Machine-learning estimates.

ML-DFT (r2SCAN) predicts that Y5ScMg6 (Cmmm) (remark: probably metallic, and in good metals electrons carry most of the heat) has a minimum lattice thermal conductivity of 0.655 W m-1 K-1. ML-DFT (r2SCAN) gives La<sub>5</sub>GaTe<sub>4</sub> (I4/m, no. 87) (remark: probably metallic, and in good metals electrons carry most of the heat) a minimum lattice thermal conductivity of 0.438 W m-1 K-1. ML-DFT (r2SCAN) gives CaCo<sub>3</sub>Ir<sub>2</sub> (P6/mmm, no. 191) (remark: probably metallic, and in good metals electrons carry most of the heat) a minimum lattice thermal conductivity of 0.828 W m-1 K-1. ML-DFT (r2SCAN) gives TbPtP (P-6m2) (remark: probably metallic, and in good metals electrons carry most of the heat) a minimum lattice thermal conductivity of 0.684 W m-1 K-1. ML-DFT (r2SCAN) predicts that Pu<sub>3</sub>Ga<sub>4</sub>FePt<sub>12</sub> (Cmm2, no. 35) (remark: probably metallic, and in good metals electrons carry most of the heat) has a minimum lattice thermal conductivity of 0.637 W m-1 K-1. ML-r2SCAN+rVV10 predicts that V<sub>2</sub>P<sub>2</sub>Se<sub>6</sub> (C2/m, no. 12) has a minimum lattice thermal conductivity of 0.506 W m-1 K-1. ML-DFT (r2SCAN) predicts that ZrPd<sub>2</sub>Ge<sub>3</sub> (P6/mmm, no. 191) (remark: probably metallic, and in good metals electrons carry most of the heat) has a minimum lattice thermal conductivity of 0.767 W m-1 K-1. ML-DFT (r2SCAN) gives SrMg<sub>2</sub>F<sub>6</sub> (P3, no. 143) a minimum lattice thermal conductivity of 1.24 W m-1 K-1. ML-r2SCAN+U gives Ba<sub>2</sub>CrVO<sub>6</sub> (Fm-3m, no. 225) a minimum lattice thermal conductivity of 1.59 W m-1 K-1. ML-DFT (r2SCAN) predicts that Hf<sub>2</sub>ZrCo<sub>9</sub> (R-3m, no. 166) (remark: probably metallic, and in good metals electrons carry most of the heat) has a minimum lattice thermal conductivity of 0.89 W m-1 K-1. ML-r2SCAN+U predicts that Sr<sub>2</sub>Cu<sub>6</sub>Ni<sub>3</sub>S<sub>8</sub>O<sub>3</sub> (P2<sub>1</sub>/c, no. 14) has a minimum lattice thermal conductivity of 0.86 W m-1 K-1. ML-DFT (r2SCAN) gives Th<sub>2</sub>SbN (P6<sub>3</sub>/mmc, no. 194) (remark: probably metallic, and in good metals electrons carry most of the heat) a minimum lattice thermal conductivity of 0.573 W m-1 K-1.